Learned estimates of DFT results.

Crystal & Theory & Interface energy [J/m²] \\
\hline
ScGa$_{2}$ on a ZnS (110) substrate & ML-r2SCAN & -0.09 \\
CoAl on an AlGaAs$_{2}$ (001) substrate & ML-r2SCAN & 1.41 \\
Hf on a 4H-SiC (000-1) substrate & ML-r2SCAN & -0.47 \\
V$_{2}$B$_{3}$ on a GaN (0001) substrate & ML-r2SCAN & 2.25 \\
CrB$_{2}$ on a SiGe (100) substrate & ML-r2SCAN & 1.57 \\
LaGe on ZnO(0001) & ML-r2SCAN & -4.03 \\
CrB on a SiGe (110) substrate & ML-r2SCAN & 1.74 \\
Re on an AlSb (110) substrate & ML-r2SCAN & 1.35 \\
YB$_{12}$ on a β-Ga$_{2}$O$_{3}$ (100) substrate & ML-r2SCAN & -0.70 \\
Zr2Pd on CdTe(001) & ML-r2SCAN & 0.10 \\
TaRu on a BeTe (110) substrate & ML-r2SCAN & 0.75 \\
Y$_{3}$Si$_{5}$ on a ZnTe (110) substrate & ML-r2SCAN & -0.09 \\
ScPd on an AlGaAs$_{2}$ (001) substrate & ML-r2SCAN & 0.12 \\
Ti$_{3}$AlC$_{2}$ on a GaN (10-10) substrate & ML-r2SCAN & -1.28 \\
CuTe on a ZnO (0001) substrate & ML-r2SCAN & 1.08 \\
V$_{5}$Si$_{3}$ on a diamond (111) substrate & ML-r2SCAN & 3.66 \\